These calculated values have been blurred a little, so none is exact.

Within the approximate r²SCAN+rVV10 with HSE06 band edges approximation, the valence-band edge of WS2 above that of PbBi2Te4 for 1L-PbBi2Te4/1L-tungsten disulfide (remark: this method failed a lab check: barrier for holes) takes the value about 0.2 eV.
The value we adopt for the approximate r²SCAN+rVV10 with HSE06 band edges valence-band edge of Ag2O3 above that of AlP of Fdd2 Ag2O3(010) on F-43m AlP(100) is about -0.61 eV.
The table lists the approximate r2SCAN highest transition state energy for dopant hopping for migration of the Ta_Au–Va_Au pair in gold as about 1.6 eV.
With the approximate r²SCAN (VASP, on a learned potential's structure, cutoff ev: 450, mesh ang: 32, semicore: True) functional, the GB segregation energy E_seg per defect for a (11-24) grain boundary in Ru with interstitial N at site 2 works out to -1.51 eV.
For the valence-band edge of WSTe above that of HfSSe for 1L-HfSSe/1L-WSTe (remark: unreliable, as it has next to no gap; this method failed a lab check: barrier for holes), the approximate r²SCAN+rVV10 with HSE06 band edges value is about 1.29 eV.
With approximate r2SCAN, the energy of segregation from the germanium interior to the interface for the Cu interstitial at the interface between Ge and the Si(110) substrate (1.59×10¹⁴ atoms/cm²) (remark: another sort of site lies lower) is about -0.43 eV.
Turning to As- or P-site N at the In0.5Ga0.5P-on-GaAs(001) interface (0.78×10¹⁴ atoms/cm²), the approximate r2SCAN change in the band offsets of In0.5Ga0.5P relative to GaAs amounts to about -0.01 eV.
The approximate r2SCAN functional places the work of separation W_sep without relaxation for a-HfSiO4 with a crystalline CuIr overlayer (remark: a learned potential made the glass) at about 0.99 J/m^2.
Within the approximate HSE06 + SOC approximation, the conduction-band edge of GaSb above that of Al0.8125Ga0.1875Sb for an AlGaSb (Al fraction 0.8125)/gallium antimonide heterostructure, (110) orientation, at the in-plane lattice constant of GaSb takes the value about -0.56 eV.
Using approximate r2SCAN, we find that the energy of segregation from the germanium interior to the interface for Cu as an interstitial at the interface of Ge on Si(001) (0.84×10¹⁴ per cm²) (remark: another sort of site lies lower) is about -0.50 eV.
For the impurity energy in bulk Si0.75Ge0.25 relative to bulk silicon for interstitial Na at the Si0.75Ge0.25/Si(110) interface (1.19×10¹⁴ atoms/cm²) (remark: the alloy is an ordered stand-in), the approximate HSE06 value is about -0.16 eV.
Entry for the aluminum–titanium complex (Al_Si–Ti_Si) in 4H-silicon carbide (No. 186) (remark: a level of Al_Si(0) may be missing): approximate HSE06 binding energy of the complex for neutral pair from neutral constituents (energy cost of separating the pair) = about 0.2 eV.
